Estimates, from a fitted model

Each compound, then its ML-estimated Debye temperature [kelvins]
Li₀.₂₈₅Ag₀.₀₁₅TaS₂ = 250
PrNd₃ = 150
SnSb₁.₇₄Bi₀.₂₆Te₄ = 170
HoSc = 230
CeFeCo3 = 260
Ge₄Pt₂O = 230
Ba₂CuSi₂O₆I₂ = 270
Ba₃LuIr₂O₉ = 320
Ba₀.₈₇Zn₀.₁₃O = 280
CaCoIr = 260
AlIO = 240
CePd₀.₃Ir₀.₇Ge = 240
tetragonal SrNi₂Sb₂ [I4/mmm, #139] = 230
CaMgSb = 280
Li₀.₃Ta₀.₅Nb₀.₅S₂ = 300
BaDyVNiO₅ = 400